Compound & Space group & Case & Functional & Remark & Result \\
\hline
Mg2S2Se6Sn3 & P213, No. 198 & Sn vacancy & ML-HSE06 & further charges may be stable & transition level above valence band (0/-1) 1.25 eV \\
Cs12O12Pd3U & Immm, No. 71 & Cs_Pd–Pd_Cs double antisite, charge: 0 & ML-r2SCAN & - & energy to exchange two nearby atoms 2.54 eV \\
Au8Cu12Ga40Np5 & Pmmn, No. 59 & - & ML-r2SCAN & - & shear modulus 50 GPa \\
Pb(111)–TiO2(001) (anatase type) interface & - & - & ML-r2SCAN+rVV10 with HSE06 band edges & - & electron barrier 0.08 eV \\
BiO6Sc3 & R-3, No. 148 & - & ML-r2SCAN & - & hole mass 2.24 m_e \\
amorphous silicon aluminum calcium oxynitride (Al/(Si+Al+Ca) = 0.23, Ca/(Si+Al+Ca) = 0.09, N/(N+O) = 0.58) & - & - & ML-r2SCAN & a learned potential made the glass & static dielectric constant 8.5 \\
InP0.25As0.75/In0.25Al0.75As0.875Sb0.125 interface grown on In0.25Ga0.75As(001) & - & - & ML-HSE06 with spin–orbit coupling & this method failed a lab check & electron barrier from the first layer into the second 0.89 eV \\
amorphous SiO2/HfO2 with an oxide layer of 75% Ba and 25% B & - & - & ML-r2SCAN & a learned potential made the glass; this method failed a lab check; the HfO2 is largely crystalline & threshold shift -1.221 V \\
γ-MoNi3 & - & neutral Ni vacancy, Ni-rich & ML-r2SCAN & - & defect formation energy 1.88 eV \\
Co6CrNaO20Sr7 & P-1, No. 2 & - & ML-PBEsol+U & - & electronic permittivity 9.8 \\
Ga0.125Al0.875Sb/Al0.3125In0.6875As interface grown on InP(001) & - & - & ML-HSE06 with spin–orbit coupling & this method failed a lab check & electron barrier from the first layer into the second -0.63 eV \\
a-Si0.48N0.39O0.13 (2.589 g/cc) & - & - & ML-r2SCAN+rVV10 & a learned potential made the glass & formation energy -1.17 eV/atom \\